Machine-learning estimates, not calculations

ML-estimated r²SCAN+rVV10 run on NaTaO3(001)/Ta(110) interface (remark: this method failed a lab check: a work of adhesion's change between two substrates) finished: work of separation = 2 J/m²
ML-estimated r²SCAN+rVV10 run on cubic Mo3Si(110)/orthorhombic Sr3GeO(100) interface (remark: this method failed a lab check: work of separation) finished: work of separation = 2.23 J/m²
ML-estimated r²SCAN+rVV10 run on cubic LaSb(100)/B2 TbZn(100) interface finished: work of separation = 1.65 J/m²
ML-estimated r²SCAN+rVV10 run on tetragonal TaRu(111)/tetragonal CoGa3(111) interface finished: work of separation = 4.07 J/m²